Read every value below as a machine-learned estimate of what the stated method would give, not as a calculation or measurement. Some random noise has been added.

[ML-estimated HSE06] The defect-defect binding energy for Cu substituting for Cd and the V_Te defect on neighbouring sites in zinc-blende CdTe (remark: all defects neutral) is 1.1 eV.
Result for the Fe_i defect as a nearest neighbour of one Cr atom in an interstitial position in monoclinic HfO2 (remark: all defects neutral), ML-estimated HSE06 level, pair binding energy: 1.1 eV.
For a system consisting of one Sc atom in an interstitial position adjacent to C occupying one N site in GaN (P63mc), the ML-estimated HSE06 association energy (energy released on pairing, with all species neutral) is 3.8 eV.
As for the O monovacancy immediately neighbouring the Cr interstitial in quartz-type GeO2, the binding energy (separated minus paired, all defects neutral) with ML-estimated HSE06 comes out at about 2.4 eV.
For the defect-pair binding energy of Ti at an interstitial site as a nearest neighbour of a single S interstitial in HfO2 (Pca21) (remark: all defects neutral), ML-estimated HSE06 yields 5.0 eV.
For reference, the ML-estimated HSE06 binding energy (drop in energy from two distant neutral defects to one neutral pair) for the nearest-neighbour configuration of Cu occupying one Ga site and an extra Al atom between lattice sites in zinc-blende GaSb is 1.63 eV.
Going by ML-estimated HSE06, the pair binding energy for the 1NN complex of the Fe interstitial with Si at a site normally held by O in β-Ga2O3 (remark: all defects neutral) should be about 3.1 eV.
According to ML-estimated HSE06, the neutral-pair binding energy for the Sc_W substitutional defect directly beside Li at a site normally held by W in WS2 (P63/mmc) equals 0.29 eV.
[ML-estimated HSE06] The defect-pair binding energy for N at a site normally held by As next to Bi substituting for As in zinc-blende GaAs (remark: all defects neutral) is about 0.1 eV.
